# Surrogate-model predictions for possibly hypothetical materials (not simulated directly)

[ML-r²SCAN shifted to the HSE06 gap] ScZr5Si5O20(PO4) (space group C222): V-number = 48.2
[ML-r²SCAN+rVV10 shifted to the HSE06 gap] Si19H28C4N3ClO2 (space group I-4): V-number = 20.5
[ML-r²SCAN+U shifted to the HSE06 gap] Li2NiCl4 (space group Cmmm): V-number = 36.9
[ML-r²SCAN shifted to the HSE06 gap] MgZnTi2O6 (space group C2/c): V-number = 32.4
[ML-r²SCAN shifted to the HSE06 gap] Cs12K18Pb5F40 (space group R-3): V-number = 47.2
[ML-r²SCAN shifted to the HSE06 gap] KSr5P2I3Br2 (space group P-1): V-number = 9.1
[ML-r²SCAN shifted to the HSE06 gap] K2CaTl6Pb3O8 (space group P1): V-number = 7.2
[ML-r²SCAN shifted to the HSE06 gap] Pr3Si2S8I (space group C2/c): V-number = 16.1